Machine-learning estimates, not calculations

{"formula": "wurtzite gallium nitride", "case": "P–vacancy pair moving on the N sublattice, triply positive", "xc": "ML-estimated HSE06 hybrid DFT", "migration barrier [eV]": 3.16}
{"formula": "zinc-blende gallium phosphide", "case": "Hf–vacancy pair moving on the Ga sublattice, doubly negative", "xc": "ML-estimated r2SCAN meta-GGA", "migration barrier [eV]": 2.12}
{"formula": "bulk 2H-tungsten diselenide", "case": "diffusion of interstitial Sb, singly positive", "xc": "surrogate r2SCAN meta-GGA", "migration barrier [eV]": 1.12}
{"formula": "tetragonal zirconia", "case": "diffusion of interstitial Ge, net charge 0", "xc": "ML-r2SCAN meta-GGA", "migration barrier [eV]": 1.37}
{"formula": "zinc-blende ZnSe", "case": "diffusion of interstitial W, net charge 0", "xc": "ML-r2SCAN meta-GGA", "migration barrier [eV]": 1.11}
{"formula": "rutile tin dioxide", "case": "Be–vacancy pair moving on the Sn sublattice, net charge -6", "xc": "surrogate r2SCAN meta-GGA", "migration barrier [eV]": 1.84}
{"formula": "rhombohedral lithium tantalate", "case": "diffusion of interstitial Be, doubly positive", "xc": "ML-estimated HSE06 hybrid DFT", "migration barrier [eV]": 1.21}
{"formula": "4H-silicon carbide", "case": "Ru–vacancy pair moving on the Si sublattice, doubly positive", "xc": "ML-HSE06 hybrid DFT", "migration barrier [eV]": 5.85}
{"formula": "zinc-blende gallium arsenide", "case": "Li–vacancy pair moving on the Ga sublattice, net charge -5", "xc": "surrogate r2SCAN meta-GGA", "migration barrier [eV]": 1.76}
{"formula": "zinc-blende indium phosphide", "case": "diffusion of interstitial Cu, doubly positive", "xc": "estimated r2SCAN meta-GGA", "migration barrier [eV]": 0.69}
{"formula": "bixbyite scandium oxide", "case": "diffusion of interstitial Y, singly positive", "xc": "ML-estimated HSE06 hybrid DFT", "migration barrier [eV]": 1.89}
{"formula": "diamond-cubic silicon", "case": "Ba–vacancy pair moving on the Si sublattice, doubly positive", "xc": "estimated r2SCAN meta-GGA", "migration barrier [eV]": 2.46}
{"formula": "wurtzite zinc oxide", "case": "Cu–vacancy pair moving on the Zn sublattice, singly negative", "xc": "estimated r2SCAN meta-GGA", "migration barrier [eV]": 1.18}
{"formula": "rock-salt magnesium oxide", "case": "diffusion of interstitial Na, singly positive", "xc": "ML-estimated r2SCAN meta-GGA", "migration barrier [eV]": 1.18}
{"formula": "NiSi2", "sg": "Fm-3m", "case": "Se migration by the vacancy mechanism, fluorite-type, on Si's site, paired with a vacancy of Si", "xc": "surrogate r2SCAN meta-GGA", "migration barrier [eV]": 1.65}
{"formula": "rhombohedral yttrium oxyfluoride", "case": "diffusion of interstitial Br, singly negative", "xc": "surrogate r2SCAN meta-GGA", "migration barrier [eV]": 1.24}